{"compound": "Ir₈Zr₁₀Mg", "space_group": "R3m, No. 160", "method": "ML-r²SCAN", "modulus of elasticity in tension [GPa]": 153}
{"compound": "AlPt₆Cr", "space_group": "P4/mmm, No. 123", "method": "ML-r²SCAN", "modulus of elasticity in tension [GPa]": 244}
{"compound": "TiTaTe₂", "space_group": "P3̄m1, No. 164", "method": "ML-r²SCAN", "modulus of elasticity in tension [GPa]": 142}
{"compound": "ordered Hf₀.₅Zr₀.₅Ge₃PRu₆", "space_group": "P3m1, No. 156", "method": "ML-r²SCAN", "modulus of elasticity in tension [GPa]": 261}